# Neural-network predictions for materials that may not exist

ML-r²SCAN+rVV10 with HSE06 band edges predicts that a film of Cu(111) (Fm-3m) on Ge(111) (Fd-3m), fit 3 (remark: this method failed a lab check) has a Schottky barrier height for electrons of 0.71 eV.
ML-r²SCAN+rVV10 with HSE06 band edges gives a film of Gd2BiO2(001) (I4/mmm) on CuBSe2(110) (I-42d) (remark: this method failed a lab check; 4f levels left out) a Schottky barrier height for electrons of 1.26 eV.
ML-r²SCAN+rVV10 with HSE06 band edges predicts that a film of WSi2(001) (I4/mmm) on LaAlO3(10-14) (R-3c) (remark: this method failed a lab check) has a Schottky barrier height for electrons of 1.08 eV.
ML-r²SCAN+rVV10 with HSE06 band edges predicts that a film of CuAl(001) (C2/m) on Si(110) (Fd-3m), fit 2 (remark: this method failed a lab check) has a Schottky barrier height for electrons of 0.59 eV.